Estimated by a model fitted to DFT

ML-r²SCAN+rVV10 run on I41md NbP(101) on Im-3m W(100) finished: work of separation (WoS) = 4.98 J/m²
ML-r²SCAN+rVV10 run on cubic BaS(100) deposited on orthorhombic ScAlN2(010) [wurtzite (10-10)] finished: work of separation (WoS) = 0.87 J/m²
ML-r²SCAN+rVV10 run on orthorhombic IrSi(011) deposited on cubic TmMg(100) finished: work of separation (WoS) = 3.7 J/m²
ML-r²SCAN+rVV10 run on hexagonal ZrNi3(10-10) deposited on cubic LaMg(110) finished: work of separation (WoS) = 3.29 J/m²